{"formula": "AlGa2Fe4Ge", "sg": "P1", "xc": "ML-r²SCAN", "bulk modulus K [GPa]": 125}
{"formula": "Sc2ZrAg", "sg": "Fm-3m", "xc": "ML-r²SCAN", "bulk modulus K [GPa]": 76}
{"formula": "Y5PtAg4", "sg": "P4/mmm", "xc": "ML-r²SCAN", "bulk modulus K [GPa]": 79}
{"formula": "Sr2Hf2ZrAl19Ir2", "sg": "Amm2", "xc": "ML-r²SCAN", "bulk modulus K [GPa]": 97}